Surrogate-model predictions

compound	symmetry	case	theory	result
bixbyite In2O3	Ia-3	Li on In's site next to Zr on In's site	estimated DFT-HSE06	binding energy (> 0 is attractive) for Fermi energy at the conduction band edge 1.04 eV
2H-WS2	P6_3/mmc	lithium–sulfur complex (Li(i)–S(i))	surrogate DFT-HSE06	binding energy (> 0 is attractive) for (Li(i)-S(i))^0 from Li(i)^+ + S(i)^- 0.73 eV